RbNiAsO4 (space group Cm) by ML-r2SCAN+U and HSE06 → high-frequency dielectric constant 2.88
Rh$_{5}$Ir$_{5}$Ni$_{2}$Zn$_{4}$ (space group #65) by ML-r2SCAN meta-GGA → bulk modulus K 249 GPa